Machine-learning estimates, not calculations

Compound; Symmetry; Case; Theory; Remark; Trap level Et − Ev (3+/2+) [eV]
monoclinic HfO2; P21/c; Hf on O's site next to a vacancy of O; ML-predicted DFT-HSE06; shallow levels aren't counted; 3.22